Machine-learning estimates, not calculations

1. P6/mmm YbSi2(11-21) on Pnma Cr3C(010): ML-r2SCAN+rVV10 work of separation 4.84 J/m^2
2. InS(100) [Pnnm] grown on BaTiO3(100) [Amm2]: ML-r2SCAN+rVV10 work of separation 0.64 J/m^2
3. Ni3C(01-12) [R-3c] grown on PbTe(110) [Fm-3m]: ML-r2SCAN+rVV10 (remark: this method failed a lab check: work of separation) work of separation 1.96 J/m^2
4. Sb2S3(100) [Pnma] grown on Ba3V2O8(01-12) [R-3m]: ML-r2SCAN+rVV10 work of separation 0.46 J/m^2
5. Ce(111) on SrMoO3(110) (cubic perovskite structure): ML-r2SCAN+rVV10 (remark: this method has passed no lab check, and failed one on pairs that react) work of separation 2.89 J/m^2
6. CrB(010) [Cmcm] grown on Sr3BiN(100) [Pm-3m]: ML-r2SCAN+rVV10 (remark: this method failed a lab check: work of separation) work of separation 1.65 J/m^2
7. Be(0001) on Ti-ended Ti2AlC(0001) (211 MAX structure): ML-r2SCAN+rVV10 (remark: this method has passed no lab check, and failed one on pairs that react) work of separation 4.43 J/m^2
8. IrSi(101) [Pnma] grown on CaGa2As2(10-14) [R-3m]: ML-r2SCAN+rVV10 (remark: this method failed a lab check: work of separation) work of separation 1.54 J/m^2